Approximate values from a learned model for real and hypothetical materials (not first-principles results).

| Compound | Space group | Method | Stiffness matrix element C11 [GPa] |
|---|---|---|---|
| strontium lanthanum iron oxide Sr3LaFe2O9 | P-3m1 | ML-r2SCAN+U | 235 |
| Mg5Te4O | P3m1 | ML-r2SCAN+rVV10 | 66 |
| LuPdPt intermetallic | R3 | ML-r2SCAN | 217 |
| aluminum iron tungsten oxide Al2FeWO6 | R3 | ML-r2SCAN+U | 380 |
| yttrium titanium magnesium carbide YTi2MgC | P-3m1 | ML-r2SCAN | 205 |
| C7H14Pb2O4 | P-1 | ML-r2SCAN+rVV10 | 31 |
| YTi8In3BN3 | C2 | ML-r2SCAN | 260 |
| HfZrTa4Ti2C8 | R3m | ML-r2SCAN | 570 |
| In2Se2Bi | Cmmm | ML-r2SCAN+rVV10 | 77 |
| hafnium zirconium titanium nitride Hf4Zr5Ti6N5 | I4/mmm | ML-r2SCAN | 273 |
| WPdAu intermetallic | P4/nmm | ML-r2SCAN | 314 |
| Ca4MgPt intermetallic | F-43m | ML-r2SCAN | 48 |
| Y2ScCu3 intermetallic | P4/mmm | ML-r2SCAN | 131 |
| magnesium copper silicide Mg6CuSi | Amm2 | ML-r2SCAN | 88 |
| SbSeBr | Pnma | ML-r2SCAN+rVV10 | 33 |
| gallium silicide Ga5Si | Cmmm | ML-r2SCAN | 85 |